crystal & symmetry & system & functional & remark & result \\
\hline
K5OIBr2 & Immm, #71 & vacant iodine site (Va_I), in the growth that favours it most & ML-r2SCAN with HSE06 band edges & further charges may be stable & defect formation energy at mid-gap 0.30 eV \\
HgMgS2 & P-4m2, #115 & mercury self-interstitial (Hg_i), in the growth that favours it most & ML-r2SCAN+rVV10 with HSE06 band edges & further charges may be stable & defect formation energy at mid-gap 1.27 eV \\
Ca5Sn2As6 & Pbam & P on As's site, in the growth that favours it most & ML-r2SCAN with HSE06 band edges & further charges may be stable & defect formation energy at mid-gap 0.02 eV \\
Sn3Ba2O8 & C2/m, #12 & barium on the tin site (Ba_Sn), in the growth that favours it most & ML-r2SCAN with HSE06 band edges & further charges may be stable & defect formation energy at mid-gap 4.29 eV \\
ScCa2NaO4 & I4/mmm, #139 & vacant sodium site (Va_Na), in the growth that favours it most & ML-r2SCAN with HSE06 band edges & further charges may be stable & defect formation energy at mid-gap -0.27 eV \\
Ca3BaF8 & Pm-3m, #221 & barium self-interstitial (Ba_i), in the growth that favours it most & ML-r2SCAN with HSE06 band edges & further charges may be stable & defect formation energy at mid-gap -0.16 eV \\
ZnCuAgSiTe4 & I-4, #82 & indium incorporated on the silicon sublattice (In_Si), in the growth that favours it most & ML-r2SCAN+rVV10 with HSE06 band edges & further charges may be stable & defect formation energy at mid-gap 0.12 eV \\
HfCa2SiO6 & P21/c, #14 & interstitial silver (Ag_i) & an ML model of the study of a defect (r2SCAN, against HSE06's band edges) & further charges may be stable & ΔE_f of the defect at midgap under optimal growth conditions for its formation 6.99 eV \\